These calculated values have been blurred a little, so none is exact

At the approximate HSE06 hybrid DFT level, the As–Sn complex (As_Si–Sn_Si) in alpha-quartz silica (P3221) shows a pairing energy (isolated defects minus complex) for neutral pair from neutral constituents of 0.39 eV.

According to approximate HSE06 hybrid DFT, Cl on O's site next to Sc on Zr's site in monoclinic ZrO2 (P21/c) has a pairing energy (isolated defects minus complex) for neutral pair from neutral constituents of 5.58 eV.

According to approximate HSE06 hybrid DFT, the Cl–Mg complex (Cl_O–Mg_Al) in corundum (aluminum oxide) has a pairing energy (isolated defects minus complex) for neutral pair from neutral constituents of 8.17 eV.

According to approximate HSE06 hybrid DFT, the B–Fe complex (B_Ga–Fe_Ga) in gallium nitride has a pairing energy (isolated defects minus complex) for p-type limit, EF = Ev of 0.4 eV.